SnF4(001) [I4/mmm] on top of KI(110) [Fm-3m] was studied in ML-r2SCAN+rVV10 with HSE06 band edges, where its valence band discontinuity ΔEv (positive if higher in SnF4) equals -5.24 eV. V_O^{0} in Bi3AuO6 [R32, #155] (O-rich limit) was studied in ML-r2SCAN, where its defect formation energy equals 1.44 eV. Within ML-r2SCAN, Al as a dilute alloying solute in Ru [I-43m, #217] is found to have an enthalpy of dissolution of the solute from its elemental form of -0.91 eV. Within ML-r2SCAN+U, Bi2Cu(SeO3)4 [P2_1/c, #14] is found to have a heat of formation of -1.06 eV per atom. Within ML-r2SCAN+rVV10 with HSE06 band edges, ZnTe(111)B [F-43m] on top of Sm2O2Se(01-11) [P-3m1], fit 2 (remark: 4f levels left out) is found to have a valence band discontinuity ΔEv (positive if higher in ZnTe) of 0.56 eV. Mg4Rh5Sn [P4/mmm, #123] was studied in ML-r2SCAN, where its plasma energy equals 5.21 eV. The (210) surface plane of Sc2Be2In [P4/mbm, #127] was studied in an ML model of the study of adsorption in HSE06+D4 (starting from r2SCAN's structures), where its H adsorption energy (HSE06+D4) equals -1.25 eV. Within an ML model of a dielectric-dependent hybrid+SOC, the β-AlxIn1−xGaO3 (x = 0.75)/β-(AlxIn1−x)2O3 (x = 0.75) interface, coherently strained to (−201)-oriented β-Al1.5Ga0.5O3 (remark: this method failed a lab check) is found to have a conduction band discontinuity ΔEc (positive if higher in β-Al1.5In0.5O3) of 0.44 eV. single-layer ZrNCl supported on HfSiS was studied in ML-r2SCAN+rVV10 with HSE06 band edges (remark: this method failed a lab check), where its n-type Schottky barrier height equals 0.30 eV. PuGe [Immm, #71] was studied in ML-r2SCAN, where its heat of formation equals -0.64 eV per atom. IrPd2Al2Bi [P4/nmm] was studied in ML-r2SCAN, where its predicted energy band gap equals 0.00 eV. Al and Sn on each other's sites in AlSnP3 [Pnma] (charge: 0) was studied in ML-r2SCAN, where its swap energy ΔE_swap for two nearby atoms equals 1.08 eV. BaPbNiF6 [Aea2, #41] was studied in ML-r2SCAN, where its ε(0) equals 17.1. Within ML-r2SCAN, Ra3Y2F12 [P4/mbm, #127] (T = 300 K) is found to have a lattice thermal conductivity κl in the absence of isotopic disorder of 1.34 W/m-K. Cs2ZrO3 [Cmcm] was studied in ML-GW (G₀W₀@r2SCAN), where its predicted energy band gap equals 6.12 eV. Within an ML model of the study of adsorption in HSE06+D4 (starting from r2SCAN's structures), the (111) surface plane of MnAu2Al [P4/mmm, #123] is found to have an OH adsorption energy (HSE06+D4) of -0.95 eV. TlZn4In7Au36 [P4/m, #83] was studied in ML-r2SCAN, where its G equals 16.5 GPa. Within ML-r2SCAN, NdAsSe [P4/nmm] (remark: 4f levels left out) is found to have a predicted energy band gap of 0.00 eV. Within ML-r2SCAN+rVV10, Cu2ZnSnO4 [P2/c, #13] is found to have an electron effective mass of 0.44 mₑ. monolayer PtSe2 on TiTe2 was studied in ML-r2SCAN+rVV10, where its unrelaxed interfacial cleavage energy equals 0.28 J/m^2. Hf2TaC [P6_3/mmc, #194] was studied in ML-r2SCAN, where its heat of formation equals -0.45 eV per atom. The (010) surface plane of NaLiGeO3 [P2_12_12_1, #19] was studied in ML-r2SCAN, where its ionisation energy equals 5.62 eV. amorphous Zn84Ga8In5Sn3 oxide was studied in ML-r2SCAN (remark: a learned potential made the glass), where its static dielectric constant ε0 equals 12.6. Within ML-r2SCAN with hybrid band edges, amorphous B0.7Ga0.3O1.29N0.14 on 4H-SiC (remark: a learned potential made the glass; this method failed a lab check) is found to have an electron tunneling barrier of 1.53 eV.